According to ML-r²SCAN+rVV10, non-crystalline 37.1GeO2-31.5SnO2-12.4Al2O3-19.1SiO2 (mol%) (remark: a learned potential made the glass) has a Young's modulus E of 88 GPa.

At the ML-r²SCAN level, GePdSc2 (space group Pmm2) shows an ω_p of 3.03 eV.

According to ML-r²SCAN with HSE06's shift, non-crystalline Al0.68La0.14Y0.1Hf0.08O0.786N0.503 (remark: a learned potential made the glass; this method failed a lab check) has an estimated optical gap E_opt from Tauc extrapolation of 4.18 eV.

At the ML-r²SCAN level, CuFeHfPt (space group I-4m2) shows a compression modulus of 177 GPa.

According to ML-r²SCAN, CHf4Nb2Sn (space group C2/m) has a compression modulus of 142 GPa.

According to ML-r²SCAN, from the Fermi surface, BN3Zr4 (space group Pm-3m) has a ⟨ħω_p⟩ of 5.40 eV.

According to ML-r²SCAN+rVV10, monolayer antimonene on Tl(0001) has an unrelaxed interfacial cleavage energy of 0.49 J/m².

At the ML-r²SCAN level, KLiO4S(01-11) (space group P3m1) shows an IP of 5.93 eV.

According to ML-r²SCAN, C17H14ClNO2 (space group P-1) (remark: without LO-TO splitting) has an ω_max(Γ) of 3143 cm^-1.

According to ML-r²SCAN, the Co_Sb–Sb_Co double antisite in CoSb (space group Pnma) (charge: 0) has a total energy change on exchanging the positions of two nearby atoms of 4.38 eV.

According to ML-r²SCAN with HSE06 band edges, the interface between Pd3Sn and 3C-SiC(110) (remark: this method failed a lab check) has an n-type Schottky barrier of 0.65 eV.

According to ML-r²SCAN+rVV10, AgAlBaIn4Te10(021) (space group Cc) (from the bulk band edges) has an IP of 5.34 eV.

At the ML-r²SCAN+rVV10 with HSE06 band edges level, the V_Al defect in Ag2AlInSe4 (space group I-4) (remark: further charges may be stable) shows a (+1/0) CTL above the VBM of 0.46 eV.

According to ML-r²SCAN, As2CuMgO7 (space group P2_1/c) (remark: without LO-TO splitting) has an ω_max(Γ) of 943 cm^-1.

According to ML-r²SCAN+rVV10, amorphous Si17Ge10Se73 (remark: a learned potential made the glass) has a Young's modulus E of 12.0 GPa.

At the ML-r²SCAN level, the neutral V_O defect in BaO3Sn (space group Pm-3m) (O-rich) shows a formation enthalpy of 4.22 eV.

According to ML-GGA-PBEsol, CrRhTi2 (space group P4/mmm) has a ρ(300 K) of 14.3 uOhm cm.

At the ML-r²SCAN level, the neutral V_Bi defect in Bi3In5O12 (space group P1) (Bi-rich) shows a formation enthalpy of 5.04 eV.

According to ML-r²SCAN, a-Co93Y7 (remark: a learned potential made the glass) has a formation energy of 0.06 eV/atom.

According to ML-r²SCAN, O7PbReSn2(101) (space group I4_122) has a r²SCAN ΔE_ads(H) of -0.95 eV.

At the ML-r²SCAN+rVV10 with HSE06 band edges level, the O_Ge defect in Ge4OSe3 (space group P-1) (in the growth that favours it most) (remark: further charges may be stable) shows a ΔH_f (E_F = E_VBM + E_g/2) of 1.82 eV.

According to ML-RPBE, CoGeIrRu(110) (space group F-43m) has an E_ads(C) from RPBE of 1.73 eV.

At the ML-r²SCAN level, Ag2F5O2V (space group Iba2) shows an effective mass of holes of 5.4 m0.

At the ML-r²SCAN+U level, CeHfNaO4 (space group P4/nmm) shows an electron effective mass of 0.81 m0.

According to ML-r²SCAN+rVV10, Re(0001) on YB6(111) (calcium hexaboride structure) (remark: this method failed a lab check) has an interfacial cleavage energy of 3.17 J/m².

According to ML-r²SCAN+rVV10 on a learned potential's paths, diffusion of interstitial Zn in SeTe7Zn8 (space group F-43m) (ion charge: 2, path: the easiest) has an activation energy for migration of 0.50 eV.

According to ML-HSE, the B_P defect in Li4P2Sr (space group R-3m) (remark: further charges may be stable) has a (0/-1) CTL above the VBM of 1.03 eV.

At the ML-r²SCAN level, BaY on amorphous SiO2 (remark: a learned potential made the glass; this method failed a lab check) shows an effective work function (EWF) of 2.81 eV.

At the ML-r²SCAN+rVV10 level, non-crystalline 58.2TiO2-21.3Al2O3-20.6La2O3 (mol%) (remark: a learned potential made the glass) shows a density of 4.58 g/cc.

At the ML-r²SCAN+rVV10 with HSE06 band edges level, a film of TiN(001) on scheelite-structured BaWO4(101) shows an n-type Schottky barrier of 1.13 eV.

According to ML-r²SCAN+rVV10, amorphous Mo43Si26Ti17Hf14 oxide (remark: a learned potential made the glass) has a density of 4.48 g/cc.

At the ML-r²SCAN+rVV10 level, 1L GeS in contact with PtTe shows an unrelaxed interfacial cleavage energy of 0.35 J/m².